At the ML-r2SCAN+rVV10 with HSE06 band edges level, the trigonal Co2AlSi2(0001)/orthorhombic LiB3O5(100) interface (remark: this method failed a lab check) shows an n-type barrier height of 3.1 eV. According to ML-DFT (r2SCAN), CsY2Si5Rh3 in Pbca has an enthalpy of formation of -0.8 eV per atom. According to ML-r2SCAN+rVV10, F-43m CdTe(111)B on Pmmn TaNi3(010) (remark: this method failed a lab check) has an interface separation energy of 2.6 J m⁻². At the ML-DFT (r2SCAN) level, NH4GaSiO4 in Pna2_1 shows an effective mass of holes of 10 m0. According to ML-DFT (r2SCAN), BaSr14La in P4/mmm has a shear modulus G of 7 GPa. According to ML-DFT (r2SCAN), Sn2Ta2VB6 in Cmmm has an unscreened plasma frequency of 4.1 eV. According to ML-DFT (r2SCAN), amorphous Si0.54Y0.18Sc0.16Al0.12O1.24N0.35 (remark: a learned potential made the glass) has an ε(0) of 10. At the ML-r2SCAN+rVV10 level, cubic HfN(100) grown on orthorhombic Pd7Se4(110) (remark: this method failed a lab check) shows an interface separation energy of 2.8 J m⁻².